Every entry in this file is a machine-learned estimate of what the listed functional would return, not a calculated or measured result. Some random noise has been added.

In the ML-predicted DFT-HSE06 description of an interstitial palladium atom held at a vacant site bordered by four Zn in substitutional positions in diamond cubic silicon (Fd-3m, No. 227), the attachment energy (one extra neutral interstitial joining a neutral cluster, positive if bound) is about 2.52 eV.
With the ML-predicted DFT-HSE06 functional, the binding energy (positive if they attract) (between neutral defects) for Sb at the As position adjacent to the Al vacancy in aluminum arsenide (AlAs) works out to 0.97 eV.
When boron on a host lattice site where ZrGe₂ (C49) meets Si(001) (remark: an idealized interface) is treated with ML-predicted DFT-r2SCAN, the dopant segregation energy is -0.84 eV.
ML-predicted DFT-r2SCAN predicts the minimum segregation energy (interface minus semiconductor interior, at the most favourable site) for the CoSi₂/SiGe(001) heterointerface hosting substitutional zinc on the Si site (remark: an idealized interface) to be about -0.55 eV.
According to ML-predicted DFT-r2SCAN, the interfacial dopant segregation energy for one copper atom in an interstitial position at the interface of a-Y₀.₆B₀.₄O₁.₅ on Si(001) (remark: an idealized interface; a learned potential made the glass) equals -0.1 eV.
We report the ML-predicted DFT-HSE06 defect-defect binding energy for a single arsenic atom replacing W and an adsorbed palladium atom side by side in single-layer WSe₂ (remark: all defects neutral) as 2.4 eV.
Entry for substitutional aluminum on the Si site at the interface between HfNi₂Si₂ (relaxed from COD 1539240) and Si(111) (remark: an idealized interface): ML-predicted DFT-r2SCAN minimum segregation energy (interface minus semiconductor interior, at the most favourable site) = -1.2 eV.
As for Pd(111) bonded to WO₃(010) with 0.24 ML of fluorine in between (remark: this method failed a lab check: a work of adhesion's change between two substrates), the relaxed work of separation (impurity left on the energetically preferred surface) with ML-predicted r2SCAN+rVV10 comes out at 1.0 J m⁻².
In ML-predicted DFT-r2SCAN, the dopant segregation energy (best interface site relative to the semiconductor interior, negative if the interface is preferred) associated with the Mo₂C/SiGe(001) interface with the Fe_i defect (remark: an idealized interface) is -2.7 eV.
The table lists the ML-predicted DFT-HSE06 binding energy E$_{b}$ (isolated defects minus complex) for neutral defects for the Hf$_{\mathrm{Ge}}$–In$_{\mathrm{Si}}$ pair in zinc-blende SiGe (an ordered alloy) as 0.13 eV.
We report the ML-predicted DFT-r2SCAN segregation energy (minimum dopant energy over interface sites minus its energy within the semiconductor) for an extra copper atom between lattice sites at the junction of Al and Si(001) (remark: an idealized interface) as -1.5 eV.
In this work, the E_bind for neutral defects (positive = bound) for a pair made of substitutional N on the Si site and substitutional Pt on the Ge site in zinc-blende Si0.5Ge0.5 (ordered mixed crystal) at the ML-predicted DFT-HSE06 level is 2.0 eV.
If you need the Eb (positive = bound) for neutral pair from neutral constituents for the Ru-Br pair (RuZn–BrS) in cubic zinc sulfide, ML-predicted DFT-HSE06 gives about 0.50 eV.
The work of separation (relaxed separated slabs minus the joined interface, per unit area, with the impurity on its preferred side) that ML-predicted DFT-r2SCAN assigns to the In(101)-on-4H-structured SiC(112̄0) interface carrying oxygen at a coverage of 0.42 ML (remark: not checked against measurements) is 2.6 J m⁻².
ML-predicted DFT-r2SCAN | a single fluorine interstitial sitting between the Ir film and the Si(111) surface (remark: an idealized interface) | interface segregation energy (lowest-energy interface site minus semiconductor bulk site) | -1.47 eV
Entry for Au(001) in contact with NaCl(001) across an interface containing chromium at 1 monolayer coverage (remark: this method failed a lab check: a work of adhesion's change between two substrates): ML-predicted r2SCAN+rVV10 work of separation = about 0.79 J m⁻².
Using ML-predicted r2SCAN+rVV10, we find that the relaxed adhesion energy (work per area to split the interface, minimized over which surface keeps the impurity) for the Pt(001)-on-IrO₂(110) interface carrying titanium at 1 monolayer coverage (remark: this method has passed no lab check, and failed one on pairs that react) is 6.4 J m⁻².
For C₄₉-TiSi₂ on Ge(110) with a single titanium interstitial at the interface (remark: an idealized interface), the best-site segregation energy at the ML-predicted DFT-r2SCAN level of theory is -2.92 eV.
